Source of all values: a machine-learned model estimating the named method's output, not calculations or measurements. Some random noise has been added.

The interface segregation energy (lowest-energy interface site minus semiconductor bulk site) obtained with surrogate r2SCAN for a single Al interstitial at the boundary between Ge(001) and a film of NbN (rock salt) (remark: an idealized interface) is -2.3 eV.
Property: binding energy of the added interstitial; system: the C interstitial bound to the vacancy-dopant cluster B2V in Si (Fd-3m) (remark: all defects neutral); surrogate HSE06 value: 4.4 eV.
If surrogate r2SCAN is used for the Ta_i defect at the Si(110) face beneath a layer of Nb (remark: an idealized interface), the resulting interface segregation energy (lowest-energy interface site minus semiconductor bulk site) is -2.8 eV.
[surrogate HSE06] The binding energy (neutral pair relative to its separate neutral parts, positive if bound) for an interstitial Cr atom and interstitial Co on neighbouring sites in wurtzite BeO is 0.9 eV.
Surrogate HSE06 pair stabilization energy (energy saved by combining two neutral defects into a neutral complex) for the 1NN complex of a single Sr atom replacing Ge with one S atom in place of a host Si atom in SiGe: 3.2 eV.
The total binding energy (energy released on assembling the neutral cluster from isolated neutral defects) obtained with surrogate HSE06 for a vacancy with two Al and one C on neighbouring lattice sites in Ge is about 1.1 eV.
For reference, the surrogate HSE06 interstitial-to-cluster binding energy for the Zn_i defect attached to the Zn2V complex in germanium (remark: all defects neutral) is 3.5 eV.
Surrogate HSE06 puts the incremental binding energy (separate cluster and interstitial minus the combined complex, all neutral) for the defect in silicon made by adding the Ru_i defect to the BV cluster at 5.2 eV.
